## interface of Ga0.5In0.5P with InP (substrate: Ge(110))
ML-HSE06 + spin-orbit coupling results
remark: this method failed a lab check
conduction-band offset (second layer minus the first layer): -0.30 eV

## interface of In0.25Ga0.75As0.625Sb0.375 with In0.1875Al0.8125As0.25Sb0.75 (substrate: InP(001))
ML-HSE06 + spin-orbit coupling results
remark: this method failed a lab check
conduction-band offset (second layer minus the first layer): 0.61 eV

## interface of Ga0.125In0.875P with GaSb (substrate: GaAs(001))
ML-HSE06 + spin-orbit coupling results
remark: this method failed a lab check
conduction-band offset (second layer minus the first layer): 0.29 eV

## interface of GaSb0.375As0.625 with GaSb0.9375As0.0625 (substrate: AlAs(001))
ML-HSE06 + spin-orbit coupling results
remark: this method failed a lab check
conduction-band offset (second layer minus the first layer): 0.11 eV

## interface of Ga0.8125In0.1875As with Al0.5In0.5As (substrate: InP(001))
ML-HSE06 + spin-orbit coupling results
remark: this method failed a lab check
conduction-band offset (second layer minus the first layer): 0.43 eV

## MgTe/InSb on CdTe(001)
ML-HSE06 + spin-orbit coupling results
remark: this method failed a lab check
conduction-band offset (second layer minus the first layer): -1.35 eV

## interface of Ga0.125In0.875As with Zn0.25Cd0.3125Mg0.4375Se (substrate: AlAs(001))
ML-HSE06 + spin-orbit coupling results
remark: this method failed a lab check
conduction-band offset (second layer minus the first layer): 0.63 eV

## Zn0.6875Cd0.3125Se/Al0.25Ga0.75As0.5625P0.4375 on MgS0.4375Se0.5625(001)
ML-HSE06 + spin-orbit coupling results
remark: this method failed a lab check
conduction-band offset (second layer minus the first layer): 0.44 eV

## interface of Ge0.84375Si0.15625 with Ge (substrate: Si(110))
ML-HSE06 + spin-orbit coupling results
remark: this method failed a lab check
conduction-band offset (second layer minus the first layer): 0.01 eV

## interface of Ga0.875In0.125As with AlAs (substrate: GaAs0.8125Sb0.1875(001))
ML-HSE06 + spin-orbit coupling results
remark: this method failed a lab check
conduction-band offset (second layer minus the first layer): 0.34 eV

## interface of Hg0.4375Zn0.5625S0.5Se0.5 with Ge (substrate: InAs0.8125P0.1875(001))
ML-HSE06 + spin-orbit coupling results
remark: this method failed a lab check
conduction-band offset (second layer minus the first layer): 0.08 eV

## interface of Hg0.6875Cd0.3125S0.8125Se0.1875 with ZnTe0.1875S0.8125 (substrate: Ge(110))
ML-HSE06 + spin-orbit coupling results
remark: this method failed a lab check
conduction-band offset (second layer minus the first layer): 1.37 eV

## interface of Al0.0625Ga0.9375As0.5625Sb0.4375 with In0.5Ga0.5As0.8125P0.0625Sb0.125 (substrate: InAs0.125P0.875(110))
ML-HSE06 + spin-orbit coupling results
remark: this method failed a lab check
conduction-band offset (second layer minus the first layer): -0.35 eV

## interface of Sn with Ge0.59375Si0.40625 (substrate: Si0.0625Ge0.9375(001))
ML-HSE06 + spin-orbit coupling results
remark: this method failed a lab check
conduction-band offset (second layer minus the first layer): -0.21 eV

## interface of AlP0.125As0.875 with Ge0.90625Si0.09375 (substrate: GaAs(001))
ML-HSE06 + spin-orbit coupling results
remark: this method failed a lab check
conduction-band offset (second layer minus the first layer): 0.09 eV

## interface of CdSe with CdSe0.5S0.5 (substrate: CdTe(001))
ML-HSE06 + spin-orbit coupling results
remark: this method failed a lab check
conduction-band offset (second layer minus the first layer): 0.05 eV

## interface of Ge0.25Si0.75 with Ge0.03125Si0.96875 (substrate: Si0.5Ge0.5(001))
ML-HSE06 + spin-orbit coupling results
remark: this method failed a lab check
conduction-band offset (second layer minus the first layer): -0.19 eV

## interface of MgS with Si (substrate: InP(110))
ML-HSE06 + spin-orbit coupling results
remark: this method failed a lab check
conduction-band offset (second layer minus the first layer): -0.80 eV

## interface of In0.3125Ga0.6875As0.75Sb0.25 with In0.25Al0.75As0.75Sb0.25 (substrate: In0.1875Al0.8125P(001))
ML-HSE06 + spin-orbit coupling results
remark: this method failed a lab check
conduction-band offset (second layer minus the first layer): 0.08 eV

## AlAs0.5625Sb0.4375/In0.875Ga0.125P on InAs0.3125P0.6875(001)
ML-HSE06 + spin-orbit coupling results
remark: this method failed a lab check
conduction-band offset (second layer minus the first layer): -0.57 eV

## interface of In0.125Al0.375Ga0.5N with In0.0625Al0.625Ga0.3125N (substrate: GaN(0001))
ML-HSE06 + spin-orbit coupling results
remark: this method failed a lab check
conduction-band offset (second layer minus the first layer): 0.49 eV

## interface of AlP0.0625As0.9375 with AlAs (substrate: Al0.1875Ga0.8125P(001))
ML-HSE06 + spin-orbit coupling results
remark: this method failed a lab check
conduction-band offset (second layer minus the first layer): -0.01 eV

## interface of GaAs0.0625P0.75Sb0.1875 with Ge0.78125Si0.21875 (substrate: GaAs(110))
ML-HSE06 + spin-orbit coupling results
remark: this method failed a lab check
conduction-band offset (second layer minus the first layer): -0.28 eV

## interface of Mg0.75Hg0.25S with GaP0.0625As0.9375 (substrate: MgS(110))
ML-HSE06 + spin-orbit coupling results
remark: this method failed a lab check
conduction-band offset (second layer minus the first layer): 0.22 eV